Surrogate-model predictions for real and hypothetical materials (not calculations)

orthorhombic Cs8SnTeS in Pmc2_1 by ML-r²SCAN -> C33 14 GPa
Ru5AlHf4 in P4/mmm by ML-r²SCAN -> C33 390 GPa
monoclinic SrAl4SnSe2O13 in C2/m by ML-r²SCAN -> C33 157 GPa
tetragonal CaCs2SnS4 in I-42m by ML-r²SCAN+rVV10 -> C33 42 GPa
RhV2Te6 in P-1 by ML-r²SCAN -> C33 70 GPa
monoclinic Ca4Mg3Al2 in C2/m by ML-r²SCAN -> C33 56 GPa
trigonal Y3NiPt2 in P-3m1 by ML-r²SCAN -> C33 161 GPa
trigonal TiCu4As2P2 in P-3m1 by ML-r²SCAN+rVV10 -> C33 174 GPa
tetragonal Y2ScPt3Ga4 in P-4m2 by ML-r²SCAN -> C33 170 GPa
Ti6NiPt in P42/n by ML-r²SCAN -> C33 211 GPa
orthorhombic ZrTa3Ni2 in Fmm2 by ML-r²SCAN -> C33 316 GPa
monoclinic La5Mg8Sn8 in C2/m by ML-r²SCAN -> C33 99 GPa
tetragonal Y2TcCu in P4/mmm by ML-r²SCAN -> C33 138 GPa
hexagonal Ti4Tc2AsSe in P-6m2 by ML-r²SCAN -> C33 269 GPa
Ba2Ir4AlSi3 in P-4m2 by ML-r²SCAN -> C33 154 GPa
rhombohedral Ba2Mg3Ga in R-3m by ML-r²SCAN -> C33 48 GPa
tetragonal V8NiSi2Sb4 in I-42m by ML-r²SCAN -> C33 225 GPa
Sr8O2Sb in C2/m by ML-r²SCAN -> C33 38 GPa
rhombohedral SrTa4Cd2As4W2 in R-3m by ML-r²SCAN -> C33 148 GPa
tetragonal ordered Zn0.5Cd1.5Ru in P4/mmm by ML-r²SCAN -> C33 150 GPa
Ca2FeIn in P4/mmm by ML-r²SCAN -> C33 60 GPa
orthorhombic Ru5Bi in Cmmm by ML-r²SCAN -> C33 302 GPa
tetragonal AlVIrO6 in P4_2nm by ML-r²SCAN+U -> C33 492 GPa
orthorhombic Mn4Co3Ir in Fdd2 by ML-r²SCAN -> C33 279 GPa